1. intermetallic AgAu4Pd2Al [R-3m]: ML-r2SCAN average interband contribution to Im(ε) in the 800–2500 nm range 25.3